formula	space group	system	method	remark	result
Sm2Ti2O5S2	I4/mmm	Mg on Sm's site, in the growth that favours it most	ML-r²SCAN with HSE06 band edges	further charges may be stable	formation energy with Fermi level in mid gap 1.30 eV
Rh2VS6	C2/m	-	ML-r²SCAN+rVV10	without LO-TO splitting	highest zone-center phonon 410 cm⁻¹
ordered ZnTe0.25S0.75	I-42m	Te self-interstitial (Te_i)	ML-HSE06 hybrid DFT	further charges may be stable	transition level above valence band (0/-1) 2.26 eV
C2H7N4SI	P-1	-	ML-r²SCAN+rVV10	-	hole mass 5.2 m_e
Zn4Ga3Sc5O16	P1	interstitial Al (Al_i)	an ML model of the study of a defect (r²SCAN, against HSE06's band edges)	further charges may be stable	defect's formation energy in mid-gap, under the growth that favours it 0.90 eV
amorphous Si58Ca32Ba10 oxide	-	-	ML-r2SCAN meta-GGA	a learned potential made the glass	static dielectric constant 8.2
La3Hf2Mg12SnRh3	I4_1/a	-	ML-r2SCAN meta-GGA	-	plasma frequency 2.19 eV
(11-20)-oriented SrZn4O5 surface	P3m1	-	ML-r2SCAN meta-GGA	-	ionization energy 4.73 eV
(001)-oriented LaRuBeZn surface	Pmma	-	ML-r2SCAN meta-GGA	-	adsorption energy of O by r2SCAN -2.18 eV
non-crystalline SiO2-HfO2-B2O3 (32.8 mol% HfO2 and 13 mol% B2O3, balance SiO2)	-	-	ML-r²SCAN with HSE06's shift	a learned potential made the glass; this method failed a lab check	predicted Tauc gap 6.25 eV
interface of BiSc0.25Al0.75O3 with KNbO3 on SrTiO3(001)	-	-	an ML model of a dielectric-dependent hybrid + spin-orbit coupling	this method failed a lab check	electron barrier from the first layer into the second -0.72 eV
non-crystalline Si0.45Mg0.3Sc0.13Ti0.12OxNy (N/(N+O) = 0.31)	-	-	ML-r2SCAN meta-GGA	a learned potential made the glass	predicted gap with tail states 2.39 eV
interface of PbTiO3 with BiGa0.25Al0.75O3 on SrTiO3(001)	-	-	an ML model of a dielectric-dependent hybrid + spin-orbit coupling	this method failed a lab check	hole barrier from the first layer into the second 0.44 eV
CdIn16Ge7Te32	I-4	-	ML-r2SCAN meta-GGA	-	electron effective mass 0.55 electron masses
NbN(100)/1L WSSe (Se side down) contact	-	-	ML-r²SCAN+rVV10 with HSE06 band edges	this method failed a lab check	electron barrier 0.35 eV
SbMo7	P4/mmm	-	ML-r2SCAN meta-GGA	-	shear modulus 101 GPa
film of Be3Hf on a-Al2O3, interfacial oxygen 4.5 nm⁻²	-	-	ML-r2SCAN meta-GGA	a learned potential made the glass; this method failed a lab check	effective work function 3.67 eV
Sr2P2Se6	P2_1/c	-	ML-r2SCAN meta-GGA	-	shear modulus 15.7 GPa
NdMoO4Br	P-1	Br-site Y (YBr)	ML-r²SCAN with HSE06 band edges	further charges may be stable; 4f levels left out	transition level above valence band (0/-1) 2.89 eV
orthorhombic BaCl2(001) with a cubic Ir(111) overlayer	-	-	ML-r²SCAN+rVV10	this method failed a lab check	work of separation 0.68 J/m²
(100)-oriented Cu2NiSe3 surface	Pbcm	-	ML-r2SCAN meta-GGA	-	work function 5.41 eV
BaCu2P2	Pmmm	interchange of one Cu atom and one P atom, charge: 0	ML-r2SCAN meta-GGA	-	energy to exchange two nearby atoms 1.45 eV
orthorhombic Cs2S3(010) covered by c-BN(100)	-	-	ML-r²SCAN+rVV10 with HSE06 band edges	-	valence offset (film less substrate) -1.04 eV
Nd2CoWSi2	I4/mmm	(103) surface	ML-r2SCAN meta-GGA	-	adsorption energy of Cl by r2SCAN -2.80 eV
P-3m1 SrZn2As2(10-11) on Im-3 IrP3(100)	-	-	ML-r²SCAN+rVV10	this method failed a lab check	work of separation 1.01 J/m²
interface between Ti3Pt and ZnO(000-1)	-	-	ML-r²SCAN with HSE06 band edges	this method failed a lab check	electron barrier 0.01 eV
Sr2RhIr	Cm	(001) surface	ML-r²SCAN+rVV10	-	work function 2.70 eV
Ca4NH5	R-3m	N self-interstitial (N_i)	ML-HSE06 hybrid DFT	further charges may be stable	transition level above valence band (0/-1) 1.68 eV
Ba2HfTe4	Pbam	300 K	ML-r²SCAN+rVV10	-	isotopically pure lattice thermal conductivity 0.90 W/(m K)
ZrRuSi on 6H-SiC(0001)	-	-	ML-r2SCAN meta-GGA	-	interface energy 1.77 J/m²
Hf3Si2	P4/mbm	interchange of one Hf atom and one Si atom, charge: 0	ML-r2SCAN meta-GGA	-	energy to exchange two nearby atoms 5.25 eV
Ca3ZrSi5Ni5	Pnma	(210) surface	ML-RPBE	-	adsorption energy of S by RPBE -2.07 eV